Surrogate-model predictions

* P63/mmc TiSe(10-10) on I-42d MgSiAs2(110): ML-estimated r²SCAN+rVV10 (remark: this method failed a lab check: work of separation) work of separation 0.7 J/m²
* Ni (001) on ReO₃ (110): ML-estimated r²SCAN+rVV10 (remark: this method has passed no lab check, and failed one on pairs that react) work of separation 1.4 J/m²
* P63/mmc Cr2AlC(0001) on Pm-3m YbPd(111): ML-estimated r²SCAN+rVV10 work of separation 3.4 J/m²
* tetragonal CaMoO₄ (001)/layered perovskite Ca₃Ti₂O₇ (100) junction: ML-estimated r²SCAN+rVV10 work of separation 1.2 J/m²